Estimated by a model fitted to DFT

{"compound": "cubic RuAl(100)/trigonal La2O2S(0001) stack", "method": "ML-r²SCAN+rVV10", "remark": "this method failed a lab check: work of separation", "work of separation [J/m^2]": 1.89}
{"compound": "Pt(001)/TiSi-terminated Ti5Si3(0001) interface", "method": "ML-r²SCAN+rVV10", "remark": "this method has passed no lab check, and failed one on pairs that react", "work of separation [J/m^2]": 5}
{"compound": "TiN(001) on TiSi2(001) (C54 structure)", "method": "ML-r²SCAN+rVV10", "remark": "this method has passed no lab check, and failed one on pairs that react", "work of separation [J/m^2]": 1.94}
{"compound": "hexagonal MnAs(10-10)/tetragonal W2B(101) stack", "method": "ML-r²SCAN+rVV10", "work of separation [J/m^2]": 2.97}